Surrogate-model predictions for materials that may not exist (not simulated directly):

At the ML-r2SCAN+rVV10 with HSE06 band edges level, CdI2-type PdTe2(0001) on top of Ba3V4(100) [Fdd2] (remark: this method failed a lab check) shows an n-type Schottky barrier height of 0.6 eV. At the ML-r2SCAN+rVV10 with HSE06 band edges level, Cs vacancy in CsTmSe2 (R-3m) (remark: further charges may be stable; 4f levels left out) shows a (−/0) level relative to the valence band maximum of 0.2 eV. At the ML-r2SCAN+rVV10 with HSE06 band edges level, Cl substituting for Se in Rb4GeBi10Se18 (Cm, #8) (remark: further charges may be stable) shows a (0/+) level relative to the valence band maximum of 1.2 eV. At the ML-DFT (r2SCAN) level, the (10-10) surface of Li2NbF6 (P-31m, #162) (from the bulk band edges) shows an ionization potential (IP) of 3.6 eV. According to ML-HSE06+D3, RbHIF (Ima2, #46) has a predicted band gap of 5.1 eV. According to ML-HSE06 with spin–orbit coupling, the Zn0.6875Cd0.3125Se/In0.75Al0.25As0.375P0.625 heterojunction, (001) orientation, at the in-plane lattice constant of Al0.125Ga0.875Sb (remark: this method failed a lab check) has an Ec(In0.75Al0.25As0.375P0.625) - Ec(Zn0.6875Cd0.3125Se) of 0.0 eV. At the ML-r2SCAN+rVV10 level, Pd2Cu5 (C2/c, #15) shows a formation energy per atom of -0.1 eV per atom. According to ML-r2SCAN+rVV10, the (100) surface of Ni2MnSe4 (C2/m) has a surface energy σ of 0.5 J m-2. At the ML-DFT (r2SCAN) level, the (110) surface of Ti3Ni3Sb4 (I-43d) shows an ionization potential (IP) of 4.8 eV. According to ML-r2SCAN+rVV10, non-crystalline W0.84Zr0.16O2.84 (remark: a learned potential made the glass) has a formation energy per atom (E_form) of -2.4 eV per atom. At the ML-HSEsol level, TbYSeS2 (R-3, #148) shows a formation energy per atom of -2.3 eV per atom. According to ML-r2SCAN+rVV10 with HSE06 band edges, a vacancy on the Se sublattice in Cd2HgSe3 (Cc, #9) (optimal growth conditions for forming the defect) (remark: further charges may be stable) has a defect formation energy E^f for a mid-gap Fermi level of 1.2 eV. According to ML-hybrid DFT (HSE06), KNbS3 (Fd-3m, #227) has a formation energy per atom of -1.1 eV per atom. According to ML-r2SCAN+rVV10, a film of Os(0001) on CaMoO4(001) (scheelite type) (remark: this method failed a lab check) has a reversible work per unit area to separate the interface into two free surfaces of 1.0 J m-2. According to ML-r2SCAN+rVV10, non-crystalline Zr0.42Al0.36Ta0.22O1.93 (remark: a learned potential made the glass) has a formation energy per atom (E_form) of -3.4 eV per atom. According to ML-DFT (r2SCAN), a dilute Sr solute in Ir (Fm-3m) has a solution energy relative to the elemental solute of 3.5 eV. At the ML-DFT (r2SCAN) level, amorphous Si40Ta7S40Se13 (remark: a learned potential made the glass) shows a static relative permittivity εr of 7.1. At the ML-DFT (r2SCAN) level, the c-BN(001)–PdCu3 interface shows an interface energy per unit area of 4.7 J m-2. According to ML-DFT (r2SCAN), the GaN(10-10)–YIr interface has an interface energy per unit area of 0.2 J m-2. According to ML-r2SCAN with HSE06 band edges, a vacancy on the O sublattice in C13H16O2 (Pc, #7) (optimal growth conditions for forming the defect) (remark: further charges may be stable) has a defect formation energy E^f for a mid-gap Fermi level of 1.1 eV. At the ML-hybrid DFT (HSE06) level, the (110) surface of strontium sulphide (Fm-3m, #225) (from the bulk band edges) shows an ionization potential (IP) of 5.2 eV. According to ML-r2SCAN+rVV10, a pair of Bi_Mg and Mg_Bi antisite defects in Sr3MgBi5 (P63/mcm, #193) (charge: 0) has a close anti-site pair energy of 1.2 eV. According to ML-DFT (r2SCAN), BaMo2TeO9 (P21, #4) has an optical permittivity ε_opt of 4.3. According to ML-DFT-PBEsol, ordered Mn2In0.5Ga0.5C (P-31m, #162) has a bulk modulus B of 169 GPa. According to ML-DFT (r2SCAN), the (001) surface of MoCo3 (Pmmn, #59) has a surface energy σ of 2.5 J m-2. According to ML-r2SCAN+rVV10 on a learned potential's paths, Y migration by the interstitial mechanism in Nd2YMgO5Cl (P21/c) (charge: 2, path: the easiest) has a diffusion barrier of 1.7 eV. At the ML-DFT (r2SCAN) level, BaGeN2 (I-42d) shows a bulk modulus B of 109 GPa. At the ML-HSE06 with spin–orbit coupling level, the Si0.78125Ge0.125Sn0.09375/In0.3125Al0.5Ga0.1875As heterojunction, (110) orientation, at the in-plane lattice constant of Ge (remark: this method failed a lab check) shows an Ec(In0.3125Al0.5Ga0.1875As) - Ec(Si0.78125Ge0.125Sn0.09375) of 0.4 eV. According to ML-hybrid DFT (HSE06), ordered CaZr0.75Ti0.25O3 (R3m, #160) has a static dielectric constant κ of 38. According to ML-DFT (r2SCAN), LuZr2NbO8 (C2, #5) has an electron effective mass of 4 mₑ. According to ML-r2SCAN+rVV10, monolayer SnSe2 on Bi(0001) has an unrelaxed W_sep of 0.4 J m-2. According to ML-DFT (r2SCAN), TmAu3Al7 (R-3c) has an intrinsic resistivity at 300 K of 17 μΩ-cm.